Sn(100) deposited on tetragonal zirconia-structured ZrO$_{2}$(001) / ML-r²SCAN+rVV10 with HSE06 band edges / Schottky barrier Φ$_{n}$ 1.07 eV
NiAl(110) deposited on NaF(001) / ML-r²SCAN+rVV10 with HSE06 band edges / Schottky barrier Φ$_{n}$ 3.32 eV
CoAl(110) deposited on baddeleyite-structured ZrO$_{2}$(111) / ML-r²SCAN+rVV10 with HSE06 band edges / Schottky barrier Φ$_{n}$ 1.34 eV
Pt(111) deposited on KBr(001) / ML-r²SCAN+rVV10 with HSE06 band edges / Schottky barrier Φ$_{n}$ 3.06 eV
NiAl(110) deposited on SnO$_{2}$(100) / ML-r²SCAN+rVV10 with HSE06 band edges / Schottky barrier Φ$_{n}$ -0.47 eV
Ta(110) on CaTiO3(001) (orthorhombic perovskite structure) / ML-r²SCAN+rVV10 with HSE06 band edges / Schottky barrier Φ$_{n}$ -0.01 eV
Tl(0001) deposited on NaTaO$_{3}$(120) / ML-r²SCAN+rVV10 with HSE06 band edges / Schottky barrier Φ$_{n}$ -0.12 eV
Al(001) deposited on PbWO$_{4}$(001) / ML-r²SCAN+rVV10 with HSE06 band edges / Schottky barrier Φ$_{n}$ 0.94 eV
Ba(110) on GaPO4(01−12) (berlinite structure) / ML-r²SCAN+rVV10 with HSE06 band edges / Schottky barrier Φ$_{n}$ 1.59 eV
Ir(001) deposited on YPO$_{4}$(100) / ML-r²SCAN+rVV10 with HSE06 band edges / Schottky barrier Φ$_{n}$ 4.26 eV
Bi(0001) on MgAl2O4(001) (spinel structure) / ML-r²SCAN+rVV10 with HSE06 band edges / Schottky barrier Φ$_{n}$ 3.47 eV
Tl(0001) on Hf-ended SrHfO3(101) (orthorhombic perovskite structure) / ML-r²SCAN+rVV10 with HSE06 band edges / Schottky barrier Φ$_{n}$ 2.36 eV